These calculated values have been blurred a little, so none is exact.

The ΔE relative to the closest pair (lowest found, q = +2, d = 4.35 Å) obtained with approximate r2SCAN for S(C)-Va(C) in 4H-silicon carbide is about 1.0 eV.
Approximate r2SCAN predicts the ΔE relative to the closest pair (lowest found, q = 0, d = 4.56 Å) for La(Zr)-Nb(Zr) in monoclinic zirconia to be about 0.63 eV.
The approximate r2SCAN number for the ΔE relative to the closest pair (lowest found, q = 0, d = 3.62 Å) of B(Si)-F(O) in alpha-quartz silica is about 2.55 eV.
For Al(Ga)-O(N) in wurtzite gallium nitride, approximate r2SCAN gives the ΔE relative to the closest pair (lowest found, q = +1, d = 4.54 Å) as about 0.08 eV.
We report the approximate r2SCAN ΔE relative to the closest pair (lowest found, q = 0, d = 5.51 Å) for Sr(La)-Zr(La) in hexagonal lanthanum oxide (P-3m1, #164) as 0.0 eV.
We consider F on O's site next to Ge on Zr's site in monoclinic ZrO2 (P21/c), for which the approximate r2SCAN ΔE relative to the closest pair (lowest found, q = +1, d = 4.57 Å) is 0.17 eV.
For Zr(Y)-Va(O) in cubic yttrium oxide, approximate r2SCAN gives the ΔE relative to the closest pair (lowest found, q = +3, d = 4.22 Å) as about 0.2 eV.
The approximate r2SCAN value of the ΔE relative to the closest pair (lowest found, q = +1, d = 3.15 Å) for silicon on the carbon site neighboring vanadium at the silicon position in 4H-silicon carbide is 0.73 eV.
